Estimated by a model fitted to DFT

* hexagonal ZrB2(11-20)/tetragonal FePt(001) stack: ML-predicted r2SCAN+rVV10 work of separation 4.43 J/m^2
* R-3m PdCoO2(01-15) on Fm-3m YSe(100): ML-predicted r2SCAN+rVV10 work of separation 2.81 J/m^2
* orthorhombic SrCaSi(001)/rhombohedral KBrO3(11-20) stack: ML-predicted r2SCAN+rVV10 work of separation 1.3 J/m^2
* P63/mmc WSe2(0001) on P4/nmm BiOCl(001): ML-predicted r2SCAN+rVV10 work of separation 0.28 J/m^2
* Pm-3n V3Si(111) on P6/mmm LaCu2(10-10): ML-predicted r2SCAN+rVV10 work of separation 3.51 J/m^2
* tetragonal TaRu(110)/cubic SrSe(100) stack: ML-predicted r2SCAN+rVV10 (remark: this method failed a lab check: work of separation) work of separation 1.43 J/m^2
* trigonal Ta2N(0001)/cubic Cu(100) stack: ML-predicted r2SCAN+rVV10 work of separation 4.39 J/m^2
* cubic Li(111)/cubic TbAs(100) stack: ML-predicted r2SCAN+rVV10 work of separation 1.44 J/m^2